ML estimates for known or invented materials (not first-principles results)

Crystal  Symmetry  Case  Functional  Remark  Result
crystalline AgWC2 on amorphous HfO2  -  -  ML-DFT (r2SCAN)  a learned potential made the glass  W_sep (unrelaxed) 1.37 J/m²
Hf2TiN2  C2/m  -  ML-DFT (r2SCAN)  -  resistivity ρ at 300 K 36.3 uOhm cm
YMn2O6  P-31m  -  ML-r2SCAN+rVV10  -  bulk modulus B 173 GPa
junction between GaAsSb (Sb fraction 0.9375) and InAlP (In fraction 0.8125), (001) orientation, at the in-plane lattice constant of InP  -  -  ML-HSE06 + spin-orbit coupling  this method failed a lab check  conduction band offset Ec(In0.8125Al0.1875P) − Ec(GaAs0.0625Sb0.9375) -0.26 eV
CaAlC  R-3m  Al vacancy (v_Al) diffusion, path: the easiest  ML-r2SCAN on a learned potential's paths  -  migration energy 1.34 eV
CaMnBeP2 (01-12) surface  P3m1  from the bulk band edges  ML-hybrid DFT (HSE06)  -  VBM depth below vacuum 4.25 eV
SrBi4O6Br2  I4/mmm  -  ML-hybrid DFT (HSE06)  -  predicted energy band gap 1.82 eV
HfB2/H-terminated diamond (001) contact  -  -  ML-r2SCAN with HSE06 band edges  this method failed a lab check  n-SBH 4.87 eV
Li4TiSe4  I-42m  -  ML-DFT (r2SCAN)  -  effective mass of holes 1.72 m_e
junction between AlPSb (Sb fraction 0.3125) and AlGaAs (Al fraction 0.625), (001) orientation, at the in-plane lattice constant of AlAs0.4375P0.5625  -  -  ML-HSE06 + spin-orbit coupling  this method failed a lab check  valence band offset Ev(AlP0.6875Sb0.3125) − Ev(Al0.625Ga0.375As) 0.22 eV
SrTi3N4  Cmmm  Sr and Ti on each other's sites, charge: 0  ML-DFT (r2SCAN)  -  ΔE for site exchange of a nearby atom pair 3.24 eV
BaRh2Sn2  P1  -  ML-DFT (r2SCAN)  -  ħω_p 2.40 eV
Cu4Ag2Au3O12  I41/a  -  ML-hybrid DFT (HSE06)  -  predicted energy band gap 0.00 eV
ZnBeSn2N4  P63  missing N atom  ML-r2SCAN with HSE06 band edges  further charges may be stable  charge-state transition level (0/+) referenced to the VBM 1.84 eV
Pb2Cu7(PO4)6  P-1  -  ML-r2SCAN+U  -  formation energy -1.86 eV/atom
La2AlIn4Ga  P-3m1  -  ML-DFT (r2SCAN)  -  ħω_p 3.49 eV